{"compound": "Zn₂ScAlO₅ (0001) surface", "space_group": "P6₃/mmc, hexagonal", "method": "ML-r2SCAN", "E_surf [J/m^2]": 1.3}
{"compound": "CaPdP", "space_group": "Pnma", "system": "(001) surface", "method": "ML-r2SCAN+rVV10", "E_surf [J/m^2]": 1.3}
{"compound": "W15GaAu16", "space_group": "C2", "system": "(51-1) surface", "method": "ML-r2SCAN", "E_surf [J/m^2]": 1.6}
{"compound": "Heusler MgPd₂In (110) surface", "method": "ML-r2SCAN", "E_surf [J/m^2]": 1.1}
{"compound": "Ta6Sn3N4", "space_group": "P-6m2", "system": "(0001) surface", "method": "ML-r2SCAN", "E_surf [J/m^2]": 0.3}
{"compound": "Y₂PtAl (100) surface", "space_group": "P2₁/m, monoclinic", "method": "ML-r2SCAN+rVV10", "E_surf [J/m^2]": 1.2}
{"compound": "Sn₅BPd₂Pt (311) surface", "space_group": "Pmma, orthorhombic", "method": "ML-r2SCAN", "E_surf [J/m^2]": 0.8}
{"compound": "ScTiB₂ (001) surface", "space_group": "P2/m, monoclinic", "method": "ML-r2SCAN", "E_surf [J/m^2]": 1.4}
{"compound": "MgBe₃Te₄ (210) surface", "space_group": "C2, monoclinic", "method": "ML-r2SCAN", "E_surf [J/m^2]": 0.4}
{"compound": "NaMgZnAlTe₄ (011) surface", "space_group": "Pc, monoclinic", "method": "ML-r2SCAN", "E_surf [J/m^2]": 0.3}
{"compound": "Mn₂SbTe (112̄4) surface", "space_group": "P6̄m2, hexagonal", "method": "ML-r2SCAN", "E_surf [J/m^2]": 0.5}
{"compound": "Sr₂AsAl₇ (111) surface", "space_group": "P4mm, tetragonal", "method": "ML-r2SCAN", "E_surf [J/m^2]": 0.8}